Rough figures, taken from calculations and perturbed at random

With approximate HSE06, we obtain for a complex of the H_i defect and the Au-on-Si substitution at nearest-neighbour separation in silicon a transition level for 0/-1 relative to the VBM of 1.25 eV.

Calculations on lanthanum at a hafnium site paired with zirconium replacing a hafnium atom in polar orthorhombic HfO2 with approximate HSE06 (remark: the host may rearrange around La_Hf–Zr_Hf(+1)) yield a E(+1/0) − E_VBM of 0.57 eV.

With approximate HSE06, we obtain for Be in place of one Ga atom next to Ga replacing an As atom in zinc-blende GaAs (F-43m) (remark: at or just beyond a band edge in HSE06) a transition level above valence band (-2/-3) of 1.22 eV.

With approximate HSE06, we obtain for a complex of a Cl_O substitution and a Zr_Al substitution in α-Al2O3 (remark: Cl_O–Zr_Al(-1) has rearranged away from the named sites; the host may rearrange around Cl_O–Zr_Al(-1); Cl_O–Zr_Al(-2) has rearranged away from the named sites; the host may rearrange around Cl_O–Zr_Al(-2)) a ε(-1/-2) − E_V of 8.71 eV.

With approximate HSE06, we obtain for the Cu interstitial as a nearest neighbour of the Al_Si substitutional defect in alpha-quartz SiO2 (P3221) (remark: the host may rearrange around Al_Si–Cu_i(-2)) a ε(0/-2) above the valence band maximum of 6.79 eV.

With approximate HSE06, we obtain for Al on Hf's site next to Si on Hf's site in HfZrO4 (Pc) (an ordered alloy) (remark: the host may rearrange around Al_Hf–Si_Hf(+1)) a +1/0 thermodynamic level (from VBM) of 0.78 eV.

With approximate HSE06, we obtain for Ga vacancy in wurtzite GaN a position of the +1/0 level above the VBM of 0.27 eV.

Calculations on the O_i defect and O at an interstitial site on neighbouring sites in bixbyite In2O3 with approximate HSE06 yield a (+1/0) level measured from the valence band maximum of 1.09 eV.